{"formula": "Ti2U2S5O5", "sg": "C2/c", "xc": "ML-r²SCAN shifted to the HSE06 gap with spin–orbit coupling", "α_dir(589 nm) [per μm]": 21.5}
{"formula": "Y2HfN2Se2", "sg": "I4/mmm", "xc": "ML-r²SCAN shifted to the HSE06 gap", "α_dir(589 nm) [per μm]": 1.1}
{"formula": "MoBaTeO5F2", "sg": "P21/c", "xc": "ML-r²SCAN shifted to the HSE06 gap", "α_dir(589 nm) [per μm]": 0.0}
{"formula": "Ti2Zr4CaBa2O15", "sg": "C2/c", "xc": "ML-r²SCAN+rVV10 shifted to the HSE06 gap", "α_dir(589 nm) [per μm]": 0.0}
{"formula": "TiRb2As2", "sg": "Ibam", "xc": "ML-r²SCAN+rVV10 shifted to the HSE06 gap", "α_dir(589 nm) [per μm]": 13.0}
{"formula": "Mg3K4Li2P6", "sg": "R32", "xc": "ML-r²SCAN+rVV10 shifted to the HSE06 gap", "α_dir(589 nm) [per μm]": 0.8}
{"formula": "RbK4Cl5", "sg": "Immm", "xc": "ML-r²SCAN+rVV10 shifted to the HSE06 gap", "α_dir(589 nm) [per μm]": 0.0}
{"formula": "WTl2Cu3O9", "sg": "Immm", "xc": "ML-r²SCAN shifted to the HSE06 gap", "α_dir(589 nm) [per μm]": 0.1}
{"formula": "Cs2SnPt2O6", "sg": "C2/m", "xc": "ML-r²SCAN shifted to the HSE06 gap", "α_dir(589 nm) [per μm]": 0.0}
{"formula": "Mg2BaCl6", "sg": "P-31m", "xc": "ML-r²SCAN+rVV10 shifted to the HSE06 gap", "α_dir(589 nm) [per μm]": 0.0}
{"formula": "Si18H10BrFNNiS10", "sg": "P1", "xc": "ML-r²SCAN+rVV10 shifted to the HSE06 gap", "α_dir(589 nm) [per μm]": 1.8}
{"formula": "BeMgSe2", "sg": "P2/m", "xc": "ML-r²SCAN+rVV10 shifted to the HSE06 gap", "α_dir(589 nm) [per μm]": 0.0}
{"formula": "InSr6BP2O6", "sg": "P21/c", "xc": "ML-r²SCAN shifted to the HSE06 gap", "α_dir(589 nm) [per μm]": 0.1}
{"formula": "AgRb3Br4", "sg": "Pmn21", "xc": "ML-r²SCAN+rVV10 shifted to the HSE06 gap", "α_dir(589 nm) [per μm]": 0.0}
{"formula": "PdZnTeO6", "sg": "P312", "xc": "ML-r²SCAN shifted to the HSE06 gap", "α_dir(589 nm) [per μm]": 0.0}
{"formula": "K2Ba3TeMo2O13", "sg": "P21", "xc": "ML-r²SCAN shifted to the HSE06 gap", "α_dir(589 nm) [per μm]": 0.0}